## Mo(111) [Im-3m]/BaCu2S2(101) [Pnma] stack
ML-r²SCAN+rVV10 with HSE06 band edges results
remark: this method failed a lab check
Schottky barrier to the conduction band: 0.93 eV

## Fm-3m Ir(111) on R-3c InF3(01-12)
ML-r²SCAN+rVV10 with HSE06 band edges results
remark: this method failed a lab check
Schottky barrier to the conduction band: 1.59 eV

## NbC(100) [Fm-3m]/ZnF2(100) [P42/mnm] stack
ML-r²SCAN+rVV10 with HSE06 band edges results
remark: this method failed a lab check
Schottky barrier to the conduction band: 0.80 eV

## IrO2(100) [P42/mnm]/SrBi2Ta2O9(100) [Cmc21] stack
ML-r²SCAN+rVV10 with HSE06 band edges results
remark: this method failed a lab check
Schottky barrier to the conduction band: 1.32 eV

## AcH2(110) [Fm-3m]/Lu2WO6(001) [P2/c] stack
ML-r²SCAN+rVV10 with HSE06 band edges results
remark: this method failed a lab check
Schottky barrier to the conduction band: 0.47 eV

## Ga(111) [Cmce]/WO3(001) [P4/nmm] stack
ML-r²SCAN+rVV10 with HSE06 band edges results
remark: this method failed a lab check
Schottky barrier to the conduction band: -0.67 eV

## P4/mmm MnIr(112) on Fd-3m Si(100)
ML-r²SCAN+rVV10 with HSE06 band edges results
remark: this method failed a lab check
Schottky barrier to the conduction band: 0.64 eV

## Pt2B(0001) [P63/mmc]/SrSnO3(001) [Pnma] stack, lattice match 2
ML-r²SCAN+rVV10 with HSE06 band edges results
remark: this method failed a lab check
Schottky barrier to the conduction band: 0.50 eV

## TaO2(110) [P42/mnm]/SrO2(001) [I4/mmm] stack
ML-r²SCAN+rVV10 with HSE06 band edges results
remark: this method failed a lab check
Schottky barrier to the conduction band: 3.42 eV

## BaPd(010) [Cmcm]/Si(100) [Fd-3m] stack
ML-r²SCAN+rVV10 with HSE06 band edges results
remark: this method failed a lab check
Schottky barrier to the conduction band: 0.58 eV

## MgPd(110) [Pm-3m]/SrNiF6(11-20) [R-3m] stack
ML-r²SCAN+rVV10 with HSE06 band edges results
remark: this method failed a lab check
Schottky barrier to the conduction band: 0.46 eV

## YbSi2(11-20) [P6/mmm]/ZnSe(100) [Fm-3m] stack
ML-r²SCAN+rVV10 with HSE06 band edges results
remark: this method failed a lab check
Schottky barrier to the conduction band: -0.07 eV

## YSb(100) [Fm-3m]/La3TaO7(001) [Cmcm] stack, lattice match 2
ML-r²SCAN+rVV10 with HSE06 band edges results
remark: this method failed a lab check
Schottky barrier to the conduction band: 1.37 eV

## Pm-3m Pd3Sn(111) on Pnma LaLuO3(100)
ML-r²SCAN+rVV10 with HSE06 band edges results
remark: this method failed a lab check
Schottky barrier to the conduction band: 3.65 eV

## LaGa2(0001) [P6/mmm]/RbLaO2(10-14) [R-3m] stack
ML-r²SCAN+rVV10 with HSE06 band edges results
remark: this method failed a lab check
Schottky barrier to the conduction band: 1.27 eV

## NdGa2(10-12) [P6/mmm]/C(100) [Fd-3m] stack
ML-r²SCAN+rVV10 with HSE06 band edges results
remark: this method failed a lab check; 4f levels left out
Schottky barrier to the conduction band: 4.22 eV

## NbGa3(112) [I4/mmm]/SrSnO3(010) [Pnma] stack
ML-r²SCAN+rVV10 with HSE06 band edges results
remark: this method failed a lab check
Schottky barrier to the conduction band: 0.43 eV

## Fm-3m ScSe(100) on R-3m KNdTe2(0001)
ML-r²SCAN+rVV10 with HSE06 band edges results
remark: this method failed a lab check; 4f levels left out
Schottky barrier to the conduction band: 1.64 eV

## V3B4(001) [Immm]/Bi2O2Te(101) [I4/mmm] stack
ML-r²SCAN+rVV10 with HSE06 band edges results
remark: this method failed a lab check
Schottky barrier to the conduction band: -0.69 eV

## Pt(100) [Fm-3m]/MoO3(100) [Pnma] stack
ML-r²SCAN+rVV10 with HSE06 band edges results
remark: this method failed a lab check
Schottky barrier to the conduction band: 0.25 eV

## LiPd(10-11) [P-6m2]/Ag2SeO4(001) [Fddd] stack
ML-r²SCAN+rVV10 with HSE06 band edges results
remark: this method failed a lab check
Schottky barrier to the conduction band: 0.12 eV

## Nb3Au(110) [Pm-3n]/LaOCl(001) [P4/nmm] stack, lattice match 2
ML-r²SCAN+rVV10 with HSE06 band edges results
remark: this method failed a lab check
Schottky barrier to the conduction band: 1.12 eV

## VIr3(111) [Pm-3m]/NaBiO3(0001) [R-3] stack
ML-r²SCAN+rVV10 with HSE06 band edges results
remark: this method failed a lab check
Schottky barrier to the conduction band: -0.66 eV

## NbN(10-10) [P-6m2]/SiO2(001) [I-42d] stack
ML-r²SCAN+rVV10 with HSE06 band edges results
remark: this method failed a lab check
Schottky barrier to the conduction band: 3.89 eV